Estimates, from a fitted model

Table. ML-estimated forbidden gap [electronvolts].
PbTe0.5Se0.35Mg0.003S0.147 = 0.32
Mn4Sb3N8Cl = 1.68
AlRbS2 = 4.57
NdPS1.6O2.4 = 4.56
Sn0.36Ge0.64Se = 0.96
BiS0.08Se0.92I = 1.33
PbRb4I6 = 3.24
Ba3Sr3Ca6O14 = 4.82
Co8Ba4O15 = 1.18
Ba2AlSbSe5 = 2.07
Cu0.95Cd0.05AlBr4 = 4.24
Al0.21In0.79As = 0.86
SnH6Si2S = 3.98
AgHoRb2F6 = 5.34
SrSb2Se4 = 1.12
Nd4Ge3Te12 = 0.49
Dy4Se4Te3 = 0.97
Ca2Sb2Se3O2 = 1.43
Rb3Bi1.48Sb0.52Cl9 = 2.77
Sn2Cu5GaY3S13 = 1.69
Sc2CaBa2O6 = 4.94
PH9CuC3O2 = 3.64
Ba2CaCu2Te2O2 = 2.12
ZnCsSiS3F = 4.37
BaZrS0.22Se2.78 = 1.26
cubic BiRb2KCl6 (Fm-3m, cubic) = 3.25
Be0.06Zn0.94O = 3.41
Ta3Cs2Cl9 = 1.40
BiNaSeO = 1.09
KGa(SiO3)2 = 6.52
Ga7N3As4 = 1.24
thallic sulfide (Tl2S3) = 1.67